Estimates for ideal, clean interfaces

- P63/mmc Re(0001) on Pnma SrNbO3(010): ML-predicted r²SCAN+rVV10 work of separation 2.64 J/m²
- Ta$_2$C(01$\bar{1}$1) on Ti$_3$B$_4$(001): ML-predicted r²SCAN+rVV10 work of separation 4.08 J/m²
- V$_3$Sb(110) on Pt$_2$Ge(10$\bar{1}$1): ML-predicted r²SCAN+rVV10 work of separation 5.09 J/m²
- Rb$_2$S(110) on Ho$_2$O$_2$Se(01$\bar{1}$1): ML-predicted r²SCAN+rVV10 work of separation 0.48 J/m²
- TiAl(101) on AcH$_2$(110): ML-predicted r²SCAN+rVV10 work of separation 1.46 J/m²
- R-3m Sr3V2O8(01-12) on R-3m Sr3P2O8(01-12): ML-predicted r²SCAN+rVV10 work of separation 1.99 J/m²
- BaHI(001) on ScAlCO(01$\bar{1}$2): ML-predicted r²SCAN+rVV10 work of separation 0.26 J/m²
- Ta$_3$Al$_2$C(100) on CaWO$_4$(112): ML-predicted r²SCAN+rVV10 (remark: this method failed a lab check: work of separation) work of separation 1.7 J/m²
- PtGe(001) on PtP$_2$(100): ML-predicted r²SCAN+rVV10 (remark: this method failed a lab check: work of separation) work of separation 2.27 J/m²
- I41/a CaZnF4(112) on P-3m1 Ho2O2Se(0001): ML-predicted r²SCAN+rVV10 work of separation 1.38 J/m²
- Mo(111) on RbErS$_2$(0001): ML-predicted r²SCAN+rVV10 (remark: this method failed a lab check: work of separation) work of separation 0.38 J/m²
- CoAl(110) on MgCO3(10−14) (calcite structure): ML-predicted r²SCAN+rVV10 (remark: this method failed a lab check: a work of adhesion's change between two substrates) work of separation 0.47 J/m²
- AlTi$_4$N$_3$(0001) on GaP(111)B: ML-predicted r²SCAN+rVV10 (remark: this method failed a lab check: work of separation) work of separation 3.95 J/m²
- CuAlS$_2$(101) on InS(101): ML-predicted r²SCAN+rVV10 work of separation 0.51 J/m²
- YRh$_2$(110) on hexagonal C(0001): ML-predicted r²SCAN+rVV10 work of separation 1.06 J/m²
- PdHg(101) on As$_2$Te$_3$(001): ML-predicted r²SCAN+rVV10 (remark: this method failed a lab check: work of separation) work of separation 0.87 J/m²
- ScRh$_3$(100) on LuS(100): ML-predicted r²SCAN+rVV10 work of separation 3.45 J/m²
- KCl(100) on GaP(100): ML-predicted r²SCAN+rVV10 work of separation 0.31 J/m²
- ferroelectric orthorhombic ZrO$_2$(100) on Ba$_2$HfS$_4$(001): ML-predicted r²SCAN+rVV10 work of separation 0.99 J/m²
- Pr$_2$O$_2$Te(101) on AlF$_3$(01$\bar{1}$2): ML-predicted r²SCAN+rVV10 work of separation 0.39 J/m²
- sinoite-type Si$_2$N$_2$O(110)–Os(0001) interface: ML-predicted r²SCAN+rVV10 (remark: this method failed its lab check) work of separation 2.19 J/m²
- NiB(111) on LuTaO$_4$(010): ML-predicted r²SCAN+rVV10 (remark: this method failed a lab check: work of separation) work of separation 0.53 J/m²
- CaTi$_2$O$_4$(001) on V$_2$C(111): ML-predicted r²SCAN+rVV10 work of separation 2.85 J/m²
- Ba$_3$SiO$_5$(110) on AlInN$_2$(100) [wurtzite (11-20)]: ML-predicted r²SCAN+rVV10 work of separation 2 J/m²